We used a machine-learned model to estimate what the named method would give for every value below; these are not calculations or measurements. Some random noise has been added.

Modelling Mo(110) on CoSi(110) with C at 6.2 atoms per nm² where the two meet (remark: this method has passed no lab check, and failed one on pairs that react) with surrogate r2SCAN+rVV10, one finds that the work of adhesion (energy per area to part the interface into relaxed surfaces, leaving the impurity where the energy is lower) is 3.4 J m⁻².
For a system consisting of the interface between Fe(110) and PdCoO2(01-12) containing 10.4 O atoms per square nanometre (remark: not checked against measurements), the surrogate DFT-r2SCAN relaxed work of separation (impurity left on the energetically preferred surface) is 0.88 J m⁻².
Within surrogate DFT-r2SCAN, the relaxed separation work for the Pt3Sn(111)/O-terminated PdCoO2(0001) junction incorporating 0.42 ML of Zr (remark: not checked against measurements) comes to 2.1 J m⁻².
With exchange and correlation described by surrogate r2SCAN+rVV10, the interfacial work of separation (both surfaces relaxed, impurity retained by the one that binds it more strongly) for the Al(111)/HfC(110) interface after the addition of 0.46 ML of F (remark: this method has passed no lab check, and failed one on pairs that react) is 2.75 J m⁻².
Applied to TaSi2(10-11) covered first with 8.1 atoms of N per square nanometre and then with Au(111) (remark: this method has passed no lab check, and failed one on pairs that react), surrogate r2SCAN+rVV10 gives the relaxed film-substrate work of separation as 1.5 J m⁻².
With exchange and correlation described by surrogate r2SCAN+rVV10, the work of adhesion (energy per area to part the interface into relaxed surfaces, leaving the impurity where the energy is lower) for the Ir(001)-on-NaF(001) interface carrying Al at a coverage of 0.85 ML (remark: this method failed a lab check: a work of adhesion's change between two substrates) is 0.7 J m⁻².
Surrogate DFT-r2SCAN predicts the relaxed separation work (lower of the values for leaving the impurity on the film or on the substrate) for W(110)/IrO2(100) with F impurities at 4.7e14 cm⁻² between film and substrate (remark: not checked against measurements) to be about 2.70 J m⁻².
